{"compound": "Y2CuIn3", "space_group": "Cm", "method": "ML-r²SCAN", "plasma energy ħω_p [eV]": 3.40}
{"compound": "NiS", "space_group": "R3m", "method": "ML-r²SCAN", "plasma energy ħω_p [eV]": 2.66}
{"compound": "Mg6Zn3Sn14Bi7", "space_group": "C2/m", "method": "ML-r²SCAN", "plasma energy ħω_p [eV]": 3.42}
{"compound": "CaFeCoB2", "space_group": "I-4m2", "method": "ML-r²SCAN", "plasma energy ħω_p [eV]": 3.00}
{"compound": "Al2Cu5Ni4Rh7", "space_group": "P63/mmc", "method": "ML-r²SCAN", "plasma energy ħω_p [eV]": 3.37}
{"compound": "MgGe4Cu3", "space_group": "I4/mmm", "method": "ML-r²SCAN", "plasma energy ħω_p [eV]": 6.19}
{"compound": "MgBe6N4", "space_group": "P-3m1", "method": "ML-r²SCAN", "plasma energy ħω_p [eV]": 3.48}
{"compound": "Y2Al7", "space_group": "P-31m", "method": "ML-r²SCAN", "plasma energy ħω_p [eV]": 4.11}
{"compound": "SrZrAu2Ga2", "space_group": "P-6m2", "method": "ML-r²SCAN", "plasma energy ħω_p [eV]": 3.38}
{"compound": "La2Pd4Zn3Ge", "space_group": "P-4m2", "method": "ML-r²SCAN", "plasma energy ħω_p [eV]": 3.87}
{"compound": "VZn2Ni", "space_group": "P4/mmm", "method": "ML-r²SCAN", "plasma energy ħω_p [eV]": 3.78}
{"compound": "SrGaCu2Pd2Au2", "space_group": "R3m", "method": "ML-r²SCAN", "plasma energy ħω_p [eV]": 5.27}
{"compound": "ScMg5Co6", "space_group": "Cmmm", "method": "ML-r²SCAN", "plasma energy ħω_p [eV]": 3.13}
{"compound": "MgIr2Sn2", "space_group": "P-3m1", "method": "ML-r²SCAN", "plasma energy ħω_p [eV]": 5.03}
{"compound": "InCr5Se8", "space_group": "P4/nmm", "method": "ML-r²SCAN", "plasma energy ħω_p [eV]": 1.18}
{"compound": "FrBe5Se8", "space_group": "C2221", "method": "ML-r²SCAN", "plasma energy ħω_p [eV]": 1.87}
{"compound": "CeOs2Mg2", "space_group": "I4/mmm", "method": "ML-r²SCAN", "plasma energy ħω_p [eV]": 3.15}
{"compound": "YMg4SnBiPd3", "space_group": "Immm", "method": "ML-r²SCAN", "plasma energy ħω_p [eV]": 4.10}
{"compound": "Ta2SnRu3W16", "space_group": "P-6", "method": "ML-r²SCAN", "plasma energy ħω_p [eV]": 3.47}
{"compound": "NbMnFe", "space_group": "Imma", "method": "ML-r²SCAN", "plasma energy ħω_p [eV]": 2.85}
{"compound": "Y8AuTe4Se3", "space_group": "R-3m", "method": "ML-r²SCAN+rVV10", "plasma energy ħω_p [eV]": 2.40}
{"compound": "Sr2Ge3Si", "space_group": "Fmmm", "method": "ML-r²SCAN", "plasma energy ħω_p [eV]": 4.26}
{"compound": "YPt3Zn2", "space_group": "P4/mmm", "method": "ML-r²SCAN", "plasma energy ħω_p [eV]": 5.49}
{"compound": "RhCo4", "space_group": "R-3m", "method": "ML-r²SCAN", "plasma energy ħω_p [eV]": 6.98}
{"compound": "CaLaNi6Pt2B2", "space_group": "P4mm", "method": "ML-r²SCAN", "plasma energy ħω_p [eV]": 3.14}
{"compound": "NiMnS3", "space_group": "R-3", "method": "ML-r²SCAN", "plasma energy ħω_p [eV]": 0.82}
{"compound": "Zr2VMn3", "space_group": "Pnnm", "method": "ML-r²SCAN", "plasma energy ħω_p [eV]": 2.34}
{"compound": "Ba6CoRhSn", "space_group": "P312", "method": "ML-r²SCAN", "plasma energy ħω_p [eV]": 1.41}
{"compound": "Ti2Nb12Al7VZn2", "space_group": "P-3", "method": "ML-r²SCAN", "plasma energy ħω_p [eV]": 2.46}
{"compound": "Sc2Mg2PtCuZn2", "space_group": "P-4m2", "method": "ML-r²SCAN", "plasma energy ħω_p [eV]": 5.09}
{"compound": "HfPt2Zn", "space_group": "I4/mmm", "method": "ML-r²SCAN", "plasma energy ħω_p [eV]": 2.77}
{"compound": "LaNi3As2", "space_group": "C2/m", "method": "ML-r²SCAN+rVV10", "plasma energy ħω_p [eV]": 2.51}